Estimated by a model fitted to DFT

crystal; system; functional; migration barrier [eV]
rutile GeO₂; Pt hopping between interstitial positions, q = +2; ML-predicted DFT (r2SCAN); 1.28